Estimated by a model fitted to DFT

crystal  method  remark  work of separation W_sep [J/m²]
LiTl(100)/hexagonal CdS(11-20) junction  ML-estimated r2SCAN+rVV10  this method failed a lab check: work of separation  1
HfRu(100)/NbRuSb(100) junction  ML-estimated r2SCAN+rVV10  this method failed a lab check: work of separation  3.51
Cu(100)/Ba2PCl(10-14) junction  ML-estimated r2SCAN+rVV10  this method failed a lab check: work of separation  1.3
I4/m Hf5Te4(110) on P63/mmc Zn(0001)  ML-estimated r2SCAN+rVV10  -  1.03
Y2Si2O7(110)/NaLuS2(0001) junction  ML-estimated r2SCAN+rVV10  -  0.69
LaCd(111)/FeNi3(111) junction  ML-estimated r2SCAN+rVV10  -  3.03
La(001) in contact with TiAl-terminated Ti3AlC(001)  ML-estimated r2SCAN+rVV10  this method has passed no lab check, and failed one on pairs that react  1.99
Ag(100)/InTe(100) junction  ML-estimated r2SCAN+rVV10  -  1.16
TaSe3(10-2)/K2PtS2(001) junction  ML-estimated r2SCAN+rVV10  this method failed a lab check: work of separation  0.47
YScO3(001)/Cu3TaSe4(110) junction  ML-estimated r2SCAN+rVV10  -  0.96
β-W(111)/CoSn2(100) junction  ML-estimated r2SCAN+rVV10  -  3.88
P-4m2 InGaSb2(112) [zincblende (110)] on Fd-3m C(110)  ML-estimated r2SCAN+rVV10  -  2.59
Cmcm Hf3AlN(010) on R-3m Al4C3(0001)  ML-estimated r2SCAN+rVV10  this method failed a lab check: work of separation  2.51
α-W(100)/W2C(111) junction  ML-estimated r2SCAN+rVV10  -  5.71
ZrGe2(021)/Rh2P(110) junction  ML-estimated r2SCAN+rVV10  -  2.74
V(110) on LaGaO3(100) (orthorhombic perovskite structure)  ML-estimated r2SCAN+rVV10  this method failed a lab check: a work of adhesion's change between two substrates  3.23
P21212 Pd7Se4(010) on F-43m TiPtGe(110)  ML-estimated r2SCAN+rVV10  this method failed a lab check: work of separation  2.81
Pm-3m CoAl(111) on Fm-3m RbF(100)  ML-estimated r2SCAN+rVV10  this method failed a lab check: work of separation  0.54
Sr(111) on GeO2(100) (rutile structure)  ML-estimated r2SCAN+rVV10  this method failed a lab check: a work of adhesion's change between two substrates  2.35
Pm-3m NdHg(111) on P4/nmm Bi2OS2(001)  ML-estimated r2SCAN+rVV10  this method failed a lab check: work of separation  1.91
Fm-3m TbN(100) on Pnna GeAsSe(001)  ML-estimated r2SCAN+rVV10  -  0.66
tetragonal MoO2(100)/Sr(10-10) junction  ML-estimated r2SCAN+rVV10  -  2.56
YbHg(111)/Gd2BiO2(103) junction  ML-estimated r2SCAN+rVV10  -  1.13
FePd(001)/CdZnTe2(001) [zincblende (100)] junction  ML-estimated r2SCAN+rVV10  this method failed a lab check: work of separation  1.83